Learned estimates of DFT results for real and hypothetical materials (not first-principles results):

| formula | symmetry | functional | remark | top zone-centre optical mode [cm^-1] |
|---|---|---|---|---|
| MoSb2O6 | Aea2 | ML-r²SCAN | without LO-TO splitting | 957 |
| ordered ZnSn₀.₅Ge₀.₅F₂ | I4̄, #82 | ML-r²SCANh | without LO-TO splitting | 438 |
| HgGe(VO₄)₂ | C2/m, #12 | ML-HSE06 | without LO-TO splitting | 1020 |
| Mg₂V₂Cr₂AsPO₁₂ | P6₃mc, #186 | ML-r²SCAN+U | without LO-TO splitting | 952 |
| KF | P63/mmc | ML-r²SCAN | without LO-TO splitting | 260 |
| MnHfCl₆·5H₂O | C2, #5 | ML-r²SCAN+U+rVV10 | without LO-TO splitting | 3762 |
| Ag2GeSe2Te | Cmc21 | ML-r²SCAN+rVV10 | without LO-TO splitting | 275 |
| FeCuAsPF₁₄ | R3m, #160 | ML-r²SCAN | without LO-TO splitting | 922 |
| Ca₄P₆N₁₂S | I4̄3m, #217 | ML-r²SCAN | without LO-TO splitting | 1207 |
| Bi2GeS5 | P1 | ML-r²SCAN+rVV10 | without LO-TO splitting | 410 |
| Hf7MgN10 | Pmmn | ML-r²SCAN | without LO-TO splitting | 754 |
| delta-Ho₂Si₂O₇ | Pnma, #62 | ML-r²SCAN | without LO-TO splitting | 1086 |
| Cu₃TaTe₄ (copper tantalum telluride) | P4̄3m, #215 | ML-r²SCAN+rVV10 | without LO-TO splitting | 230 |
| lacunar spinel V₄GeS₈ | - | ML-r²SCAN | without LO-TO splitting | 412 |
| Ba2Ca(BO3)2 | C2/m | ML-r²SCAN0 | without LO-TO splitting | 1274 |
| Sr₂Mg₂Sb₂O | P23, #195 | ML-r²SCAN+rVV10 | without LO-TO splitting | 410 |
| ordered MgGe₀.₅Si₀.₅P₂ | I4̄, #82 | ML-r²SCAN+rVV10 | without LO-TO splitting | 459 |
| Mo₄Fe₂N | Fd3̄m, #227 | ML-r²SCAN | without LO-TO splitting | 580 |
| LaPd₃AlTi₃O₁₂ | R3̄, #148 | ML-HSE06 | without LO-TO splitting | 775 |
| C₁₁H₁₁F₅O₃S | P2₁/c, #14 | ML-r²SCAN+rVV10 | without LO-TO splitting | 3112 |
| ZnGa₂Se₃S | P1, #1 | ML-r²SCAN | without LO-TO splitting | 327 |
| Cu2TiO3 | Pccm | ML-r²SCAN+U | without LO-TO splitting | 775 |
| Li₃TaTiN₁₂ | R3c, #161 | ML-r²SCAN | without LO-TO splitting | 1888 |
| Al₂CO (aluminum monoxycarbide) | P4̄m2, #115 | ML-r²SCAN | without LO-TO splitting | 800 |
| Gd2SnO5 | P21/c | ML-r²SCAN | without LO-TO splitting | 720 |
| MgSc₂O₄ | Imma, #74 | ML-r²SCAN+U | without LO-TO splitting | 673 |
| RbCaPuBr₆ | P3̄1c, #163 | ML-r²SCAN+rVV10 | without LO-TO splitting | 213 |
| PrBi₂S₄I | P4/mmm, #123 | ML-r²SCAN | without LO-TO splitting | 295 |
| CsNaTcF6 | P-31c | ML-r²SCAN | without LO-TO splitting | 596 |
| Fe₂Co₃Si | Fd3̄m, #227 | ML-r²SCAN | without LO-TO splitting | 384 |
| Na₂Ta₂OTeF₈ | Cmme, #67 | ML-r²SCANh | without LO-TO splitting | 897 |
| NdPO₄ (neodymium phosphate) | P2₁, #4 | ML-r²SCAN | without LO-TO splitting | 1120 |